# Approximate values from a learned model for materials that may not exist (not simulated directly)

We ran ML-r2SCAN on K3Ca2NaO6 in C2/m and found that its crystal density is 2.86 g/cm3.
We ran ML-r2SCAN+U shifted to the HSE06 gap on MgCo11O16 in P2/m and found that its direct optical absorption coefficient α at λ = 589 nm is 0.0 per μm.
We ran ML-r2SCAN on Sr₂TbOsO₆ in #14 and found that its phonon contribution to the Helmholtz free energy (T = 50 K) is 55.9 meV per atom.
When MgNbGa2O6 in R3 is calculated with ML-r2SCAN+U, the 12 component of the elastic stiffness tensor in Voigt notation is 165 GPa.
We ran ML-r2SCAN on Sr2TaHfO6 in Fm-3m and found that its imaginary dielectric function ε2 (interband only) at 1.5 eV is 0.135.
When Ba₂Ni₄GeP₃ in #115 is calculated with ML-r2SCAN, the lateral contraction ratio ν is 0.280.
We ran ML-r2SCAN+rVV10 shifted to the HSE06 gap on Bi₂ZnF₁₂ in #2 and found that its E_onset (direct absorption, α = 10/μm) is 4.80 eV.
When CaMgGaSn₂ in #119 is calculated with ML-r2SCAN, the reflectivity (633 nm) is 55.8 %.
When BiP in F-43m is calculated with ML-GW (G0W0 from r2SCAN), the estimated SOC-corrected minimum direct gap is 0.83 eV.
When VFeAl₂ in #123 is calculated with ML-r2SCAN, the logarithmic volume derivative of the magnetic moment is 3.07.
We ran ML-r2SCAN+rVV10 on TlSmS₂ in #166 (at 300 K) and found that its phonon thermal diffusivity is 1.31 mm²/s.
When Zn2SiO4 in P4122 is calculated with ML-r2SCAN, the absolute value of the hydrostatic piezoelectric charge coefficient is 0.00 pC/N.